Machine-learning estimates, not calculations

Cu3Au(111) on ScPO4(100) (zircon structure) by ML-predicted r2SCAN+rVV10 (remark: this method failed a lab check: a work of adhesion's change between two substrates) => work of separation W_sep 0.6 J/m^2